Surrogate-model predictions

ML-DFT-HSE06 run on GaAs (F-43m), Te migration by the vacancy mechanism, zinc-blende, on As's site, paired with a vacancy of As, charge +4 finished: migration barrier = 2.22 eV
surrogate DFT-r2SCAN run on ordered zinc-blende In0.5Ga0.5As, migration of the lithium interstitial, charge state +1 finished: migration barrier = 0.48 eV
surrogate DFT-r2SCAN run on bulk 2H-WS2, migration of the tin interstitial, charge state +2 finished: migration barrier = 1.52 eV
ML-DFT-HSE06 run on rock-salt MgO, tin–vacancy pair moving on the magnesium sublattice, charge state -2 finished: migration barrier = 2.37 eV
surrogate DFT-r2SCAN run on Al2O3 (R-3c), Ru migration by the interstitial mechanism, corundum, charge 0 finished: migration barrier = 2.28 eV
surrogate DFT-r2SCAN run on rutile GeO2, migration of the hydrogen interstitial, charge state -1 finished: migration barrier = 0.8 eV
ML-estimated DFT-r2SCAN run on bulk 2H-MoS2, migration of the tungsten interstitial, charge state 0 finished: migration barrier = 1.5 eV
ML-estimated DFT-r2SCAN run on bulk 2H-WSe2, migration of the titanium interstitial, charge state +2 finished: migration barrier = 1.49 eV
estimated DFT-r2SCAN run on zinc-blende BAs, calcium–vacancy pair moving on the boron sublattice, charge state -4 finished: migration barrier = 3.76 eV
ML-estimated DFT-r2SCAN run on SnO2 (P42/mnm), Ta migration by the interstitial mechanism, rutile, charge +1 finished: migration barrier = 1.23 eV
surrogate DFT-HSE06 run on orthorhombic YF3, migration of the arsenic interstitial, charge state -1 finished: migration barrier = 0.64 eV
ML-predicted DFT-r2SCAN run on wurtzite GaN, migration of the oxygen interstitial, charge state -2 finished: migration barrier = 1.62 eV
ML-DFT-HSE06 run on HfO2 (Pca21), P migration by the interstitial mechanism, polar orthorhombic, charge +1 finished: migration barrier = 1.44 eV
ML-predicted DFT-r2SCAN run on 3C-SiC, cobalt–vacancy pair moving on the carbon sublattice, charge state 0 finished: migration barrier = 4.85 eV
estimated DFT-r2SCAN run on diamond-cubic Si, zirconium–vacancy pair moving on the silicon sublattice, charge state -1 finished: migration barrier = 2.3 eV
ML-DFT-r2SCAN run on diamond-cubic Ge, migration of the tungsten interstitial, charge state +3 finished: migration barrier = 1.38 eV
ML-predicted DFT-r2SCAN run on fluorite-type CoSi2, fluorine–vacancy pair moving on the cobalt sublattice finished: migration barrier = 2.73 eV
ML-DFT-r2SCAN run on cuprite Cu2O, migration of the lanthanum interstitial, charge state +3 finished: migration barrier = 0.9 eV
ML-estimated DFT-r2SCAN run on tetragonal SnO, migration of the iodine interstitial, charge state -1 finished: migration barrier = 0.39 eV
estimated DFT-HSE06 run on β-Ga2O3, carbon–vacancy pair moving on the oxygen sublattice, charge state +2 finished: migration barrier = 2.39 eV
surrogate DFT-r2SCAN run on ZnTe (F-43m), As migration by the interstitial mechanism, zinc-blende, charge +1 finished: migration barrier = 0.41 eV
ML-estimated DFT-HSE06 run on rutile TiO2, migration of the tin interstitial, charge state 0 finished: migration barrier = 1.14 eV
ML-DFT-HSE06 run on zinc-blende ZnSe, migration of the germanium interstitial, charge state 0 finished: migration barrier = 0.67 eV
ML-estimated DFT-r2SCAN run on rock-salt TiN, tin–vacancy pair moving on the nitrogen sublattice finished: migration barrier = 3.93 eV
ML-predicted DFT-HSE06 run on C (Fd-3m), F migration by the vacancy mechanism, diamond-cubic, on C's site, paired with a vacancy of C, charge -1 finished: migration barrier = 5.25 eV
ML-predicted DFT-r2SCAN run on bixbyite Sc2O3, migration of the calcium interstitial, charge state +2 finished: migration barrier = 1.83 eV
ML-DFT-r2SCAN run on β-Si3N4, migration of the germanium interstitial, charge state -2 finished: migration barrier = 0.38 eV
ML-estimated DFT-HSE06 run on rhombohedral LaAlO3, migration of the sulfur interstitial, charge state -2 finished: migration barrier = 1.25 eV
estimated DFT-r2SCAN run on ZnS (F-43m), vanadium migration by the interstitial mechanism, zinc-blende, charge +2 finished: migration barrier = 1.26 eV
estimated DFT-HSE06 run on tetragonal ZrO2, migration of the aluminum interstitial, charge state +1 finished: migration barrier = 1.7 eV
estimated DFT-r2SCAN run on wurtzite AlN, migration of the iron interstitial, charge state +1 finished: migration barrier = 1.25 eV
ML-DFT-HSE06 run on orthorhombic Si2N2O, sulfur–vacancy pair moving on the nitrogen sublattice, charge state +4 finished: migration barrier = 3.48 eV